A fitted model's guesses for materials that may not exist (not first-principles results):

Compound & Symmetry & System & Method & Result \\
\hline
Ca3RuGa3Si2 & P-62m & - & ML-r2SCAN & CIELAB lightness L* 76.1 \\
NiAl2O4 & I41/amd & at 300 K & ML-r2SCAN+U & CV per unit volume 3.03 MJ/(m³ K) \\